ML-r2SCAN meta-GGA predicts that triclinic Pb2Rh2PtNi3Y2 [P1, no. 1] has a phonon-limited resistivity at 300 K of 52 μΩ cm.
ML-r2SCAN meta-GGA gives orthorhombic BeCdSi2N4 [Pmn21, no. 31] (evaluated at temperature T = 300 K) an isotopically pure lattice thermal conductivity of 29.2 W/(m K).
ML-r2SCAN+rVV10 gives a single lanthanum impurity atom in hexagonal C [P63/mmc, no. 194] a heat of solution from its element of 6.91 eV.
ML-r2SCAN meta-GGA gives the tetragonal RaCs3H5(103) surface [I4/mcm, no. 140] (from the bulk band edges) an ionization energy of 2.97 eV.
ML-r2SCAN meta-GGA gives the crystalline TaSc/a-Al2O3 interface (remark: a learned potential made the glass) a unrelaxed work of separation of 4.36 J/m².
ML-r2SCAN with HSE06 band edges predicts that the c-BN(001)/CaGe interface (remark: this method failed a lab check) has an electron barrier of 2.91 eV.
ML-r2SCAN+D3 gives glassy Se0.46Si0.24Te0.2Ge0.1 (remark: a learned potential made the glass) a formation energy of -0.22 eV/atom.
ML-r2SCAN+U gives BiMgNi2O6 [R3] (remark: without LO-TO splitting) a top optical phonon of 598 cm-1.
ML-r2SCAN meta-GGA predicts that the tetragonal CdPb2(101) surface [I4/mmm, no. 139] has a surface energy of 0.37 J/m2.
ML-r2SCAN meta-GGA predicts that the monoclinic In3Cd6Si5(001) surface [P21/c, no. 14] has a work function of 4.12 eV.
ML-r2SCAN meta-GGA predicts that the orthorhombic In2La5Si2(111) surface [Cmce, no. 64] has an adsorption energy of CO by r2SCAN of -2.19 eV.
ML-HSE06 hybrid DFT gives Ba3(PO4)2 [Ima2] (remark: without LO-TO splitting) a top optical phonon of 1087 cm-1.